Learned estimates of DFT results for real and hypothetical materials

When Rh<sub>2</sub>BaO<sub>4</sub> [P2<sub>1</sub>, #4] is calculated with ML-r²SCAN, quasi-harmonic to first order, the mean linear thermal expansion at 300 K by r2SCAN is 7.6 10⁻⁶/K.
When Mg<sub>4</sub>SrTe<sub>5</sub> [P2<sub>1</sub>3, #198] is calculated with ML-HSE06, the electronic permittivity is 5.36.
We ran ML-r²SCAN on NbGa<sub>6</sub>Lu<sub>17</sub>O<sub>36</sub> [P1, #1] and found that its bulk modulus is 167 GPa.
We ran ML-r²SCAN on Ag11Hg6InGe6S24 [P1] (at 300 K) and found that its isotopically pure lattice thermal conductivity is 0.279 W/(m K).
We ran ML-r²SCAN on the largely disordered Cd–a-Al<sub>2</sub>O<sub>3</sub> interface (remark: a learned potential made the glass) and found that its unrelaxed work of separation is 0.56 J/m².
We ran ML-r²SCAN on Bi<sub>3</sub>In<sub>4</sub>Se [I-42m, #121] and found that its phonon-limited resistivity at 300 K is 92 μΩ cm.
We ran ML-r²SCAN with hybrid band edges on the a-La<sub>0.9</sub>Ca<sub>0.1</sub>O<sub>1.45</sub>/GaN heterojunction (remark: a learned potential made the glass; this method failed a lab check) and found that its electron barrier is 1.65 eV.
We ran ML-r²SCAN with HSE06 band edges on a TiRh<sub>3</sub>/Cd<sub>2</sub>SeTe(001) Schottky contact (remark: this method failed a lab check) and found that its electron barrier is 0.14 eV.
When an AuAl<sub>2</sub>(111) contact to single-layer MoSe<sub>2</sub> is calculated with ML-r²SCAN+rVV10, the unrelaxed work of separation is 0.61 J/m².
When a ZrSiTe contact to single-layer PtSe<sub>2</sub> is calculated with ML-r²SCAN+rVV10, the unrelaxed work of separation is 0.27 J/m².
When amorphous Si70La15Al15 oxide is calculated with an ML model of a learned potential, the density is 2.91 g/cm³.
When non-crystalline Si<sub>0.76</sub>Ca<sub>0.24</sub>O<sub>1.173</sub>N<sub>0.391</sub> is calculated with ML-r²SCAN+rVV10 (remark: a learned potential made the glass), the density is 2.69 g/cm³.
When non-crystalline Ca<sub>8</sub>Si<sub>39</sub>N<sub>53</sub> (density 2.277 g/cm³) is calculated with ML-r²SCAN+rVV10 (remark: a learned potential made the glass), the Young's modulus is 167 GPa.
When non-crystalline Ti<sub>25</sub>S<sub>75</sub> is calculated with ML-r²SCAN+rVV10 (remark: a learned potential made the glass), the density is 2.80 g/cm³.
When a Pd<sub>3</sub>Sn/GaSb(110) Schottky contact is calculated with ML-r²SCAN with HSE06 band edges (remark: this method failed a lab check), the electron barrier is 0.37 eV.
When the a-Tb<sub>0.5</sub>Hf<sub>0.5</sub>O<sub>1.27</sub>N<sub>0.32</sub>/GaN heterojunction is calculated with ML-r²SCAN with hybrid band edges (remark: a learned potential made the glass; this method failed a lab check; 4f levels left out), the electron barrier is 1.34 eV.